Properties predicted by machine learning.

ML-r²SCAN run on rhombohedral Nb4Al7CrPt6 (space group R-3m) finished: unscreened plasma frequency = 2.59 eV
ML-r²SCAN run on ZrNiGa2 (space group P4/mmm) finished: unscreened plasma frequency = 4.84 eV
ML-r²SCAN run on tetragonal MgSb (space group I41md) finished: unscreened plasma frequency = 3.81 eV
ML-r²SCAN run on orthorhombic Mn4SnIn3 (space group Pmmm) finished: unscreened plasma frequency = 3.47 eV
ML-r²SCAN run on Sr3Ga2GeSi (space group Imm2) finished: unscreened plasma frequency = 2.50 eV
an ML model of the bands' velocities (r2SCAN, with PBEsol's spin-orbit correction) run on NiPd15BeBi7 (space group P1) finished: r2SCAN plasma frequency = 2.69 eV
ML-r²SCAN run on trigonal MgHfRh4Zn2 (space group P3) finished: unscreened plasma frequency = 4.16 eV
ML-r²SCAN run on In2NbZn6 (space group P6/mmm) finished: unscreened plasma frequency = 4.65 eV